Rough figures, taken from calculations and perturbed at random

compound; symmetry; system; functional; remark; result
theta-alumina; -; defect pair of substitutional hafnium on the aluminum site and substitutional magnesium on the aluminum site; approximate HSE06; -; pair binding energy for neutral defects (energy released on pairing) 5.42 eV
α-quartz silica; #154; defect pair of an oxygen self-interstitial and an oxygen self-interstitial; approximate HSE06; -; pair binding energy for Oᵢ′ + Oᵢ′ → (Oᵢ–Oᵢ)′′ (energy released on pairing) 1.17 eV
o-hafnium oxide; #29; defect pair of substitutional aluminum on the hafnium site and substitutional nitrogen on the oxygen site; approximate HSE06; -; pair binding energy for Al(Hf)′ + N(O)′ → (Al(Hf)–N(O))′′ (energy released on pairing) -0.56 eV
4H-silicon carbide; #186; defect pair of a carbon-on-silicon antisite defect and a carbon-on-silicon antisite defect; approximate HSE06; -; pair binding energy for C(Si)× + C(Si)× + 2 h⁺ → (C(Si)–C(Si))•• (energy released on pairing) 0.61 eV
HfZrO4; Pc; Ga on Hf's site next to Mg on Hf's site, an ordered alloy; approximate HSE06; "some electrons of Ga_Hf–Mg_Hf(-5) may be the host's own; Ga_Hf–Mg_Hf(-5) may not be converged; the host may rearrange around Ga_Hf–Mg_Hf(-5); some electrons of Ga_Hf(-3) may be the host's own; the host may rearrange around Ga_Hf(-3)"; pair binding energy for Ga(Hf)′′′ + Mg(Hf)′′ → (Ga(Hf)–Mg(Hf))′′′′′ (energy released on pairing) -0.24 eV
wurtzite gallium nitride; -; defect pair of substitutional aluminum on the gallium site and substitutional carbon on the nitrogen site; approximate HSE06; -; pair binding energy for Al(Ga)× + C(N)× → (Al(Ga)–C(N))× (energy released on pairing) 0.05 eV